A fitted model's guesses.

Task: estimate the ML-r²SCAN result for paired Hf-on-Ge and Ge-on-Hf antisites in Hf₃GeO₈ [#121] (charge: 0).
Answer: site-exchange energy for two neighboring atoms 0.98 eV

Task: estimate the ML-r²SCAN result for paired Ag-on-Mg and Mg-on-Ag antisites in Ag₂MgSnTe₄ [#111] (charge: 0).
Answer: site-exchange energy for two neighboring atoms 0.03 eV

Task: estimate the ML-r²SCAN result for paired Y-on-Sb and Sb-on-Y antisites in Sc₅YSb₂ [#140] (charge: 0).
Answer: site-exchange energy for two neighboring atoms 2.00 eV

Task: estimate the ML-r²SCAN result for Al and In on each other's sites in Sr11In3Al4 [Fm-3m] (charge: 0).
Answer: site-exchange energy for two neighboring atoms 0.43 eV

Task: estimate the ML-r²SCAN result for paired Mn-on-Sc and Sc-on-Mn antisites in Sc₃MnO [#221] (charge: 0).
Answer: site-exchange energy for two neighboring atoms 1.77 eV

Q: What does ML-r2SCAN+rVV10 give for paired P-on-Sb and Sb-on-P antisites in SbP₃Se₆ [#11] (charge: 0)?
A: The site-exchange energy for two neighboring atoms is 0.37 eV.

Task: estimate the ML-r²SCAN result for paired Nb-on-Pd and Pd-on-Nb antisites in NbPd₃ [#59] (charge: 0).
Answer: site-exchange energy for two neighboring atoms 1.75 eV

Q: What does ML-r2SCAN+rVV10 give for W and Te on each other's sites in Y2WTe3O12 [Pnma] (charge: 0)?
A: The site-exchange energy for two neighboring atoms is 2.02 eV.

Task: estimate the ML-r²SCAN result for paired Al-on-Sc and Sc-on-Al antisites in Sc₂Al [#62] (charge: 0).
Answer: site-exchange energy for two neighboring atoms 1.52 eV

Q: What does ML-r²SCAN give for paired Bi-on-Ta and Ta-on-Bi antisites in BiTaO₄ [#2] (charge: 0)?
A: The site-exchange energy for two neighboring atoms is 2.30 eV.

Task: estimate the ML-r²SCAN result for Hg and Zn on each other's sites in HgZn7Se8 [I4132] (charge: 0).
Answer: site-exchange energy for two neighboring atoms 0.00 eV

Task: estimate the ML-r²SCAN result for paired Ni-on-Cr and Cr-on-Ni antisites in CrNi₂ [#139] (charge: 0).
Answer: site-exchange energy for two neighboring atoms 0.50 eV

Task: estimate the ML-r²SCAN result for paired Ag-on-Au and Au-on-Ag antisites in Zr₉Ni₈Ag₉Au₇ [#12] (charge: 0).
Answer: site-exchange energy for two neighboring atoms -0.09 eV

Task: estimate the ML-r²SCAN result for B and Sr on each other's sites in RbSr4(BO3)3 [P2/c] (charge: 0).
Answer: site-exchange energy for two neighboring atoms 5.05 eV

Task: estimate the ML-r²SCAN result for paired Sn-on-V and V-on-Sn antisites in V₄SnGeN₂ [#187] (charge: 0).
Answer: site-exchange energy for two neighboring atoms 2.77 eV

Q: What does ML-r²SCAN give for paired Gd-on-H and H-on-Gd antisites in C₆H₉GdO₉ [#4] (charge: 0)?
A: The site-exchange energy for two neighboring atoms is 4.09 eV.

Task: estimate the ML-r2SCAN+rVV10 result for N and O on each other's sites in Ge4F8N2O3 [P21/c] (charge: 0).
Answer: site-exchange energy for two neighboring atoms 2.69 eV

Task: estimate the ML-r2SCAN+U result for paired Co-on-Nb and Nb-on-Co antisites in Sr₃CoNb₂O₉ [#164] (charge: 0).
Answer: site-exchange energy for two neighboring atoms 1.06 eV

Q: What does ML-r²SCAN give for paired C-on-N and N-on-C antisites in SrCN₂ [#166] (charge: 0)?
A: The site-exchange energy for two neighboring atoms is 3.05 eV.

Q: What does ML-r²SCAN give for O and Bi on each other's sites in Bi2Si2O7 [C2/m] (charge: 0)?
A: The site-exchange energy for two neighboring atoms is 5.25 eV.

Task: estimate the ML-r²SCAN result for Ca and Mg on each other's sites in CaMg2As2 [P-3m1] (charge: 0).
Answer: site-exchange energy for two neighboring atoms 1.91 eV

Q: What does ML-r2SCAN+rVV10 give for Ge and Zr on each other's sites in ZrGeTe6 [C2/m] (charge: 0)?
A: The site-exchange energy for two neighboring atoms is 0.99 eV.

Task: estimate the ML-r²SCAN result for paired Rh-on-Fe and Fe-on-Rh antisites in Fe₂RuRh₉ [#123] (charge: 0).
Answer: site-exchange energy for two neighboring atoms -0.01 eV

Q: What does ML-r²SCAN give for Al and Pt on each other's sites in Al6Ir2Pt15Rh [P-3m1] (charge: 0)?
A: The site-exchange energy for two neighboring atoms is 0.83 eV.

Q: What does ML-r²SCAN give for paired Tl-on-Ta and Ta-on-Tl antisites in TlTaO₄ [#2] (charge: 0)?
A: The site-exchange energy for two neighboring atoms is 1.76 eV.

Task: estimate the ML-r²SCAN result for Sc and Ge on each other's sites in Sc2Ge [Pnma] (charge: 0).
Answer: site-exchange energy for two neighboring atoms 3.34 eV

Task: estimate the ML-r²SCAN result for paired Mg-on-Hg and Hg-on-Mg antisites in Mg₅Fe₄Si₆Hg₃As₁₆ [#4] (charge: 0).
Answer: site-exchange energy for two neighboring atoms -0.01 eV

Task: estimate the ML-r²SCAN result for paired Si-on-Y and Y-on-Si antisites in Y₂₇SiB₅₃ [#187] (charge: 0).
Answer: site-exchange energy for two neighboring atoms 4.62 eV

Q: What does ML-r²SCAN give for paired Zn-on-Te and Te-on-Zn antisites in ordered ZnTe₀.₆S₀.₄ [#119] (charge: 0)?
A: The site-exchange energy for two neighboring atoms is 4.80 eV.

Q: What does ML-r²SCAN give for paired Al-on-V and V-on-Al antisites in Mg₂Al₃V₁₅ [#27] (charge: 0)?
A: The site-exchange energy for two neighboring atoms is -0.24 eV.

Q: What does ML-r²SCAN give for paired Ge-on-Cr and Cr-on-Ge antisites in Cr₇Ge [#166] (charge: 0)?
A: The site-exchange energy for two neighboring atoms is 0.89 eV.